All results below come from a machine-learned surrogate that estimates what the named method would give; none is a calculation or measurement. Some random noise has been added.

For a film of Ni(111) on monoclinic tungsten trioxide-type WO3(010) with Cl impurities at 7.2e14 cm⁻² at the interface (remark: not checked against measurements), the work of separation after relaxation at the ML-estimated r2SCAN level of theory is 0.0 J/m².
For Ag(111) on OsO2(101) (rutile structure) with an amount of Mn equivalent to 1/4 ML where the two meet (remark: not checked against measurements), the work of separation (relaxed, with the impurity staying on whichever surface gives the lower energy) expected from ML-estimated r2SCAN is about 1.0 J/m2.
For reference, the ML-estimated HSE06 vacancy-dopant cluster binding energy (amount by which the neutral cluster lies below all its isolated neutral parts) for a vacancy with one Si and two Mg on neighbouring lattice sites in Ge (Fd-3m) is 3.1 eV.
The ML-estimated r2SCAN+rVV10 result for the separation energy per unit area (after relaxation, impurity kept on the side that minimizes the energy) of the interface between Au(001) and α-cristobalite-type SiO2(101) containing an amount of B equivalent to 0.64 ML (remark: this method failed a lab check: a work of adhesion's change between two substrates) is about 0.2 J/m2.
Method: ML-estimated HSE06; property: pair binding strength (energy by which the neutral pair lies below its separate neutral constituents); structure: the Cl_O substitutional defect adjacent to an extra Hf atom between lattice sites in hafnon, HfSiO4; value: -1.1 eV.
Turning to the Ti-on-Mo substitution directly beside a single Mn interstitial in bulk 2H-MoS2 (remark: all defects neutral), the ML-estimated HSE06 pair binding energy amounts to 1.6 eV.
With exchange and correlation described by ML-estimated r2SCAN, the segregation energy (dopant energy at the best interface site minus that inside the semiconductor) for In substituting for Si at the Si(001) face beneath a layer of Y2In (remark: an idealized interface) is -1.0 eV.
In ML-estimated HSE06, the complex binding energy (sum of the two neutral formation energies minus that of the neutral pair) associated with the 1NN complex of an interstitial Au atom with interstitial Ti in 4H-SiC is about 2.2 eV.
The ML-estimated r2SCAN+rVV10 data give the work of separation (relaxed separated slabs minus the joined interface, per unit area, with the impurity on its preferred side) for a layer of Sn(100) on a substrate of Ni2B(101) (CuAl2 structure) with S at 3.8 atoms per nm² sandwiched between them (remark: this method has passed no lab check, and failed one on pairs that react) as 0.9 J/m2.
For ruthenium diboride-type RuB2(210) covered first with 3.4 atoms/nm² of Ti and then with Sn(100) (remark: this method has passed no lab check, and failed one on pairs that react), we find the ML-estimated r2SCAN+rVV10 work of adhesion (energy per area to part the interface into relaxed surfaces, leaving the impurity where the energy is lower) to be 2.5 J/m².
For a system consisting of the 1NN complex of substitutional Cd on the Al site with the Ga_Al substitutional defect in zinc-blende AlAs, the ML-estimated HSE06 neutral binding energy (referenced to the two isolated neutral defects, positive if pairing is favoured) is 0.5 eV.
For the relaxed separation work (lower of the values for leaving the impurity on the film or on the substrate) for W(110) deposited over a sheet density of 2.7e14 Cl atoms per cm² on MgO(110) (rock salt structure) (remark: not checked against measurements), the ML-estimated r2SCAN value is 0.2 J/m².
